Rough figures, taken from calculations and perturbed at random.

Modelling the B dopant occupying Si site 3 in plane 1 of an amorphous Co0.50Si0.50 contact to Si (3 Co and 2 Si nearest neighbors, sample 4) with approximate r2SCAN (Ansatz, on VASP's structure), one finds that the ΔE_seg (bulk reference) is about 0.0 eV.
Here the ΔE_seg (bulk reference) for Ga for Si in plane 2 (site 1, with 2 Ge and 2 Si as neighbours) at a contact of amorphous Ti0.50(Si,Ge)0.50 on Si0.5Ge0.5, wide sample 7 is given by approximate r2SCAN (VASP, relaxed, k points: 3) as -0.4 eV.
Question: For In for Ge in the film (site 15, with 5 Ti, 2 Ge and 2 Si as neighbours) at a contact of amorphous Ti0.50(Si,Ge)0.50 on Si0.5Ge0.5, wide sample 4, what is the ΔE_seg (bulk reference) in approximate r2SCAN (VASP, unrelaxed, spin orbit: False)? Answer: -0.35 eV.
Checked the approximate r2SCAN (VASP, relaxed, cutoff ev: 420, datasets: semicore) ΔE_seg (bulk reference) for the P-doped a-Ti0.50(Si,Ge)0.50/Si0.5Ge0.5 contact stack (wide sample 4, dopant occupying Ge site 6 in the film, next to 5 Ti, 1 Ge and 1 Si) and got about -1.04 eV.
Approximate r2SCAN (VASP, relaxed) predicts the ΔE_seg (bulk reference) for the boron dopant replacing germanium at site 3 of atomic plane 5 (coordinated by 1 Ge and 3 Si) at the interface between Si0.5Ge0.5 and amorphous Ti0.33(Si,Ge)0.67, sample 4 to be about -0.4 eV.
As for the In-for-Si substitution in layer 4 of wide a-Ti0.50(Si,Ge)0.50/Si0.5Ge0.5 interface sample 7 (site 1, NN: 2 Ge + 2 Si), the ΔE_seg (bulk reference) with approximate HSE06 with spin–orbit coupling comes out at about -0.3 eV.
When As_Ge in the film at the a-Ti0.50Ge0.50/Ge interface (sample 1, site 3, neighbors: 5 Ti, 2 Ge) is treated with approximate HSE06 with spin–orbit coupling, the ΔE_seg (bulk reference) is -1.15 eV.
Property: ΔE_seg (bulk reference); system: substitutional Ga on Si site 2 (1 Ti, 2 Ge and 2 Si neighbors) in plane 2 of the amorphous Ti0.50(Si,Ge)0.50/Si0.5Ge0.5 interface (sample 2); approximate r2SCAN (Ansatz, unrelaxed, k points: 4) value: about -0.72 eV.
Using approximate r2SCAN (VASP, relaxed, k points: 4), we find that the ΔE_seg (bulk reference) for S_Si at the a-Ti0.33(Si,Ge)0.67/Si0.5Ge0.5 contact (sample 4, plane 3, site 1, neighbours: 3 Ge, 1 Si) is about -0.96 eV.
Modelling Se_Si at the a-Ti0.33(Si,Ge)0.67/Si0.5Ge0.5 contact (sample 4, plane 5, site 1, neighbours: 1 Ge, 3 Si) with approximate r2SCAN (VASP, unrelaxed, k points: 4), one finds that the ΔE_seg (bulk reference) is about -0.65 eV.
System: Ga_Si at the a-Ti0.33(Si,Ge)0.67/Si0.5Ge0.5 contact (sample 2, plane 1, site 1, neighbours: 2 Ge, 2 Si); functional: approximate r2SCAN (Ansatz, unrelaxed); ΔE_seg (bulk reference): -0.04 eV.
In approximate HSE06 with spin–orbit coupling, the ΔE_seg (bulk reference) associated with Ga_Si at the a-Ti0.62(Si,Ge)0.38/Si0.5Ge0.5 interface (sample 3, plane 3, site 1, coordinated by 4 Si) is -0.48 eV.
According to approximate r2SCAN (Ansatz, on VASP's structure), the ΔE_seg (bulk reference) for an amorphous Ti0.50Si0.50 contact on Si (wide sample 4) with Se in place of the Si atom at site 1 in the film (adjacent to 2 Ti and 4 Si) equals about -2.68 eV.
The approximate HSE06 with spin–orbit coupling ΔE_seg (bulk reference) for the boron dopant replacing germanium at site 3 of atomic plane 3 (coordinated by 2 Ge and 2 Si) at the interface between Si0.5Ge0.5 and amorphous Ti0.50(Si,Ge)0.50, sample 3 is -0.41 eV.
What does approximate HSE06 with spin–orbit coupling give for the ΔE_seg (bulk reference) of the Ga-for-Si substitution in layer 3 of wide a-Ti0.50(Si,Ge)0.50/Si0.5Ge0.5 interface sample 1 (site 1, NN: 2 Ge + 2 Si)? -0.40 eV.
With approximate r2SCAN (VASP, relaxed), the ΔE_seg (bulk reference) for the S dopant occupying Ge site 1 in plane 1 of an amorphous Ti0.50Ge0.50 contact to Ge (1 Ti and 4 Ge nearest neighbors, sample 1) is -1.8 eV.
Note that the approximate r2SCAN (VASP, relaxed, k points: 4) ΔE_seg (bulk reference) for the As dopant occupying Si site 3 in plane 1 of an amorphous Ti0.50Si0.50 contact to Si (4 Ti and 2 Si nearest neighbors, sample 7) is about -1.18 eV.
